Learned estimates of DFT results (not simulated directly):

Compound  Symmetry  Case  Functional  Remark  Result
HfCu<sub>2</sub>Te<sub>2</sub>Se  C2/m, no. 12  Ti on the Hf site (TiHf)  ML-DFT-HSE06  further charges may be stable  transition level above valence band (0/-1) 0.41 eV
Be<sub>9</sub>As<sub>2</sub>P<sub>4</sub>O<sub>24</sub>  Pca2<sub>1</sub>, no. 29  (101) facet  ML-DFT-r2SCAN  -  surface energy 0.82 J/m2
InAuP<sub>2</sub>Se<sub>6</sub>  P-31c, no. 163  -  ML-DFT-HSE06  -  predicted band gap 1.24 eV
Co(0001) on TiO2-ended SrTiO3(001) (cubic perovskite structure)  -  -  ML-r2SCAN+rVV10 with HSE06 band edges  -  electron barrier 0.35 eV
SnCa<sub>2</sub>GeO<sub>6</sub>  R3, no. 146  (0001) facet, from the bulk band edges  ML-DFT-r2SCAN  -  ionization energy 4.50 eV
Al<sub>2</sub>GaAgLa  Imm2, no. 44  -  ML-DFT-r2SCAN  -  mean linear thermal expansion at 300 K 13.2 ppm/K
Rh<sub>2</sub>MgCaO<sub>5</sub>  P1, no. 1  -  ML-DFT-r2SCAN  without LO-TO splitting  highest zone-center phonon frequency 639 cm-1
Be<sub>3</sub>B<sub>7</sub>N<sub>7</sub>Te<sub>3</sub>  P1, no. 1  -  ML-DFT-r2SCAN  -  hole mass 0.48 m_e
amorphous Zr73B27  -  -  ML-DFT-r2SCAN  a learned potential made the glass  density 6.22 g/cm³
Bi<sub>4</sub>Hf<sub>5</sub>  P6<sub>3</sub>/mcm, no. 193  -  ML-DFT-r2SCAN  -  plasma frequency 3.06 eV
CaTcAgF7  P312  -  ML-DFT-r2SCAN  -  electronic permittivity 2.47
amorphous CoTaP (atomic ratio Co:Ta:P = 67:18:15)  -  -  ML-DFT-r2SCAN  a learned potential made the glass  formation energy -0.15 eV/atom